Surrogate-model predictions (not calculations).

orthorhombic strontium sulphate (SrSO4) (No. 62), (001) surface plane by ML-DFT (r2SCAN) → estimated surface bandgap Eg 6.35 eV
monoclinic BaCoP2O7(010) surface (No. 14) by ML-r²SCAN+U → estimated surface bandgap Eg 3.52 eV
orthorhombic Ba2AlInSe5(010) surface (No. 36) by ML-r²SCAN+rVV10 → estimated surface bandgap Eg 0.97 eV
monoclinic AgCrSeS(010) surface (No. 9) by ML-DFT (r2SCAN) → estimated surface bandgap Eg 0.65 eV
triclinic ordered GeTe0.25S0.75(-112) surface (No. 2) by ML-r²SCAN+rVV10 → estimated surface bandgap Eg 0.77 eV
rhombohedral Rb3Sc2Br9(01-12) surface (No. 167) by ML-r²SCAN+rVV10 → estimated surface bandgap Eg 3.39 eV
orthorhombic Ba3AlAs3(001) surface (No. 64) by ML-r²SCAN+rVV10 → estimated surface bandgap Eg 0.96 eV
rhombohedral Ca2Cd2As2S(0001) surface (No. 166) by ML-r²SCAN+rVV10 → estimated surface bandgap Eg 1.11 eV
orthorhombic Li2MnPbS4(010) surface (No. 31) by ML-DFT (r2SCAN) → estimated surface bandgap Eg 1.52 eV
orthorhombic Ca3MgGe2(121) surface (No. 72) by ML-DFT (r2SCAN) → estimated surface bandgap Eg 0.49 eV
orthorhombic BaCa23Zr4O32(010) surface (No. 65) by ML-DFT (r2SCAN) → estimated surface bandgap Eg 3.21 eV
monoclinic ZrSi2O6(011) surface (No. 15) by ML-DFT (r2SCAN) → estimated surface bandgap Eg 4.69 eV
orthorhombic Ta2Ni3S8(111) surface (No. 55) by ML-DFT (r2SCAN) → estimated surface bandgap Eg 0.53 eV
orthorhombic Hg5O4Br2(010) surface (No. 72) by ML-DFT (r2SCAN) → estimated surface bandgap Eg 0.50 eV
trigonal Nb3TeI7(01-11) surface (No. 156) by ML-r²SCAN+rVV10 → estimated surface bandgap Eg 0.48 eV
hexagonal gallium(III) fluoride (GaF3) (No. 191), (21-30) surface plane by ML-DFT (r2SCAN) → estimated surface bandgap Eg 4.31 eV
monoclinic Zn2MoO4(SO3) (No. 4), (10-1) surface plane by ML-DFT (r2SCAN) → estimated surface bandgap Eg 3.68 eV
monoclinic Cs2TlBiCl6(10-2) surface (No. 14) by ML-r²SCAN+rVV10 → estimated surface bandgap Eg 2.55 eV
AgIn3Se5 (C2221), (010) surface by ML-r²SCAN+rVV10 → estimated surface bandgap Eg 0.56 eV
orthorhombic BSbSe4(011) surface (No. 23) by ML-r²SCAN+rVV10 → estimated surface bandgap Eg 0.62 eV
rhombohedral zirconium(IV) oxide (ZrO2) (No. 166), (10-14) surface plane by ML-r²SCAN+U+rVV10 → estimated surface bandgap Eg 3.99 eV
cubic burnt lime (CaO) (No. 225), (111) surface plane by ML-r²SCAN+rVV10 → estimated surface bandgap Eg 2.68 eV
hexagonal Sc2GeS5(11-20) surface (No. 194) by ML-r²SCAN+rVV10 → estimated surface bandgap Eg 0.60 eV
monoclinic Mg2NiTeO6(011) surface (No. 7) by ML-r²SCAN+U → estimated surface bandgap Eg 2.28 eV